# Estimates from a network trained on simulations for real and hypothetical materials (not calculations)

ZrIn₂Sb(111) surface in No. 99
functional: ML-DFT (r2SCAN)
vacuum work function: 4.08 eV

Ni₅Pt(010) surface in No. 8
functional: ML-DFT (r2SCAN)
vacuum work function: 4.74 eV

ScPd₃(011̄5) surface in No. 166
functional: ML-DFT (r2SCAN)
vacuum work function: 4.29 eV

Sc₄GeN₂(0001) surface in No. 194
functional: ML-DFT (r2SCAN)
vacuum work function: 4.49 eV

Dy₆Al₅Zn₅Ni₁₂(101̄) surface in No. 1
functional: ML-r2SCAN+rVV10
vacuum work function: 3.64 eV

ZrZn₂N(201) surface in No. 12
functional: ML-DFT (r2SCAN)
vacuum work function: 3.84 eV

BaAuSb2 in P3m1, (01-13) surface
functional: ML-DFT (r2SCAN)
vacuum work function: 3.78 eV

TaMoAu₆(100) surface in No. 5
functional: ML-r2SCAN+rVV10
vacuum work function: 4.98 eV